Surrogate-model predictions

Co migration by the interstitial mechanism in Al2O3 [C2/m] (θ-phase, charge +1) was studied in ML-predicted DFT (r2SCAN), where its migration barrier equals 0.29 eV.

Ni migration by the vacancy mechanism in Co [P63/mmc] (hcp, on Co's site, paired with a vacancy of Co) was studied in estimated DFT (r2SCAN), where its migration barrier equals 0.82 eV.